ML-r²SCAN predicts that orthorhombic CuCoHfS₄ in Imma, #74 has a high-frequency dielectric constant ε∞ (r2SCAN) of 14.

ML-HSE gives orthorhombic Lu₂WO₆ in P2₁2₁2₁, #19 an optical permittivity ε_opt of 4.1.

ML-r2SCAN+U and HSE06 gives PbBaCrNbO6 in Pc an optical permittivity ε_opt of 5.6.

ML-HSE gives monoclinic AgAuI₄ in P2₁/c, #14 an optical permittivity ε_opt of 8.

ML-r²SCAN predicts that BeGa2Te2 in P-4m2 has a high-frequency dielectric constant ε∞ (r2SCAN) of 12.

ML-r²SCAN predicts that orthorhombic NdGdGa₂O₆ in Pmc2₁, #26 has a high-frequency dielectric constant ε∞ (r2SCAN) of 4.4.

ML-HSE06, on the structure from r2SCAN gives triclinic Li₂RuCO₂F₆ in P-1, #2 a HSE06 electronic dielectric constant of 2.3.

ML-HSE gives rhombohedral Ag₂TiO₃ in R-3c, #167 an optical permittivity ε_opt of 6.0.

ML-r²SCAN gives orthorhombic MgSnAs₂ in Pna2₁, #33 a high-frequency dielectric constant ε∞ (r2SCAN) of 9.

ML-HSE gives tetragonal Be₂CdZnO₄ in I-42m, #121 an optical permittivity ε_opt of 3.7.

ML-r²SCAN predicts that triclinic CsTi₂ZnReN₆ in P1, #1 has a high-frequency dielectric constant ε∞ (r2SCAN) of 5.8.

ML-r²SCAN gives orthorhombic BaLa₂O₄ in Cmcm, #63 an optical permittivity ε_opt of 4.1.

ML-HSE gives orthorhombic C₅H₅CuN₃O₅ in Pnma, #62 an optical permittivity ε_opt of 2.8.

ML-r²SCAN predicts that KBe2AlTe4 in I-42m has an optical permittivity ε_opt of 6.3.

ML-r2SCAN and r2SCAN+rVV10 predicts that monoclinic ordered InTe₀.₅Se₀.₅ in C2/c, #15 has an optical permittivity ε_opt of 11.

ML-HSE gives rhombohedral MgIn₂TiO₆ in R3, #146 an optical permittivity ε_opt of 4.2.

ML-r²SCAN gives orthorhombic Ba₂BiH₃Cl₄ in Pbca, #61 an optical permittivity ε_opt of 3.6.

ML-r2SCAN+U and HSE06 gives rhombohedral LaIn₃(ScO₃)₄ in R32, #155 an optical permittivity ε_opt of 4.1.

ML-r²SCAN gives triclinic NaLuSnO₄ in P-1, #2 a high-frequency dielectric constant ε∞ (r2SCAN) of 3.4.

ML-r²SCAN gives orthorhombic ordered Mg₀.₄Hg₀.₆Se in Cmc2₁, #36 an optical permittivity ε_opt of 7.5.

ML-r²SCAN gives orthorhombic Y₉Sc₃AgCS₁₉ in Pnma, #62 an optical permittivity ε_opt of 8.

ML-r²SCAN gives hexagonal RbSmO₂ in P6₃/mmc, #194 an optical permittivity ε_opt of 3.6.

ML-r²SCAN gives rhombohedral ScCrS₃ in R-3, #148 a high-frequency dielectric constant ε∞ (r2SCAN) of 9.

ML-HSE predicts that tetragonal AgYAl₄S₈ in P-4c2, #116 has an optical permittivity ε_opt of 4.9.